These calculated values have been blurred a little, so none is exact.

Method: approximate DFT-r2SCAN; property: binding energy (positive if they attract) (Sr_Hf(0) + F_i(-1) → Sr_Hf–F_i(-1)); structure: Sr on Hf's site next to interstitial F in monoclinic HfO2 (P21/c) (remark: Sr_Hf–F_i(-1) can rearrange into a lower defect; the host may rearrange around Sr_Hf–F_i(-1); Sr_Hf–F_i can rearrange into a lower defect; the host may rearrange around Sr_Hf(0); F_i can rearrange into a lower defect); value: about 1.64 eV.
The approximate DFT-r2SCAN value of the transition level above valence band (0/-1) for Ca on La's site next to a vacancy of O in rhombohedral LaAlO3 (R-3c) is about 3.0 eV.
Q: What is the approximate DFT-HSE06 metastable transition level below conduction band (+2/+1) for the fluorine–sulfur complex (F_O–S_O) in β-Ga₂O₃? A: 3.83 eV.
Checked the approximate DFT-HSE06 binding energy (positive if they attract) (Hf_Al(+1) + Hf_Al(+1) + 2 e⁻ → Hf_Al–Hf_Al(0)) for the hafnium–hafnium complex (Hf_Al–Hf_Al) in rhombohedral perovskite AlLaO₃ (remark: the host may rearrange around Hf_Al–Hf_Al(0)) and got about 0.56 eV.
The approximate DFT-r2SCAN prediction for the unrelaxed work of separation of the a-Al₂O₃/crystalline Ta₃Ir interface, with 4.5 O/nm² at the interface (remark: a learned potential made the glass) is 2.58 J/m².
